Surrogate-model predictions

Compound; Case; Method; Remark; Result
ferroelectric orthorhombic HfO2; N interstitial with Nb occupying one Hf site as its nearest neighbour; estimated HSE06; shallow levels aren't counted; transition level above valence band (-1/-2) 4.67 eV
SiC; vacancy-assisted Ba on Si sites (with V_Si) in the +2 charge state, 3C; surrogate r2SCAN; -; migration barrier 5.81 eV